Machine-learning estimates, not calculations

- bct Pa(110) on top of monoclinic HfSe3(101): ML-predicted r²SCAN+rVV10 (remark: this method failed a lab check: work of separation) work of separation per unit area 2.92 J m⁻²
- I4/mmm MoSi2(101) on Pm-3m YPt3(110): ML-predicted r²SCAN+rVV10 work of separation per unit area 4.52 J m⁻²
- cubic RuAl(100) on top of hexagonal Zr(10-11): ML-predicted r²SCAN+rVV10 work of separation per unit area 6.12 J m⁻²
- hexagonal NbAu2(11-20) on top of hcp Lu(10-11): ML-predicted r²SCAN+rVV10 work of separation per unit area 3.77 J m⁻²
- hexagonal Ta2GaC(0001) on top of C40 TaGe2(0001): ML-predicted r²SCAN+rVV10 work of separation per unit area 4.62 J m⁻²
- tetragonal Nb5Ge3(110) on top of hexagonal Cr2AlC(0001): ML-predicted r²SCAN+rVV10 work of separation per unit area 4.95 J m⁻²
- Ti-terminated 312 MAX-structured Ti3AlC2(0001) with a Sb(0001) overlayer: ML-predicted r²SCAN+rVV10 (remark: this method has passed no lab check, and failed one on pairs that react) interface separation energy 2.22 J m⁻²
- tetragonal HfO2(100) on top of cubic SnTe(110): ML-predicted r²SCAN+rVV10 work of separation per unit area 0.75 J m⁻²
- TaN(001) (rock salt type) with an Ag(001) overlayer: ML-predicted r²SCAN+rVV10 (remark: this method has passed no lab check, and failed one on pairs that react) interface separation energy 1.75 J m⁻²
- P213 RhSi(110) on Pm-3m CsPbBr3(110): ML-predicted r²SCAN+rVV10 (remark: this method failed a lab check: work of separation) work of separation per unit area 0.51 J m⁻²
- monoclinic LaNbO4(22-1) on top of rhombohedral YOF(01-12): ML-predicted r²SCAN+rVV10 work of separation per unit area 1.7 J m⁻²
- Fd-3m LaMg2(100) on Fm-3m NaBr(110): ML-predicted r²SCAN+rVV10 (remark: this method failed a lab check: work of separation) work of separation per unit area 0.67 J m⁻²
- trigonal CaMg2As2(10-11) on top of rhombohedral RbTbS2(10-14): ML-predicted r²SCAN+rVV10 work of separation per unit area 0.67 J m⁻²
- β-NaFeO2-structured LiGaO2(010) with a Sr(001) overlayer: ML-predicted r²SCAN+rVV10 (remark: this method failed a lab check: a work of adhesion's change between two substrates) interface separation energy 1.59 J m⁻²
- C15 NdMg2(100) on top of hexagonal BaAg5(10-10): ML-predicted r²SCAN+rVV10 work of separation per unit area 1.85 J m⁻²
- tetragonal AgTaF6(001) on top of hexagonal BaAgSb(10-10): ML-predicted r²SCAN+rVV10 work of separation per unit area 1.31 J m⁻²
- rhombohedral RbPrSe2(10-14) on top of cubic PbSe(110): ML-predicted r²SCAN+rVV10 work of separation per unit area 0.55 J m⁻²
- B2 YAg(110) on top of orthorhombic VB(010): ML-predicted r²SCAN+rVV10 work of separation per unit area 3.3 J m⁻²
- bcc Mo(110) on top of hexagonal Nb2AlC(10-10): ML-predicted r²SCAN+rVV10 work of separation per unit area 3.33 J m⁻²
- R-3c LaAlO3(10-14) on P31c Si3N4(10-10): ML-predicted r²SCAN+rVV10 work of separation per unit area 3.04 J m⁻²
- Sr-terminated orthorhombic perovskite-structured SrHfO3(010) with a La(111) overlayer: ML-predicted r²SCAN+rVV10 (remark: this method failed a lab check: a work of adhesion's change between two substrates) interface separation energy 1.26 J m⁻²
- rhombohedral NaTmS2(0001) on top of cubic CsPbF3(110): ML-predicted r²SCAN+rVV10 work of separation per unit area 0.42 J m⁻²
- Si-terminated A15-structured Mo3Si(110) with a Sr(111) overlayer: ML-predicted r²SCAN+rVV10 (remark: this method has passed no lab check, and failed one on pairs that react) interface separation energy 2.03 J m⁻²
- cubic V3Si(100) on top of tetragonal WSi2(001): ML-predicted r²SCAN+rVV10 work of separation per unit area 4.44 J m⁻²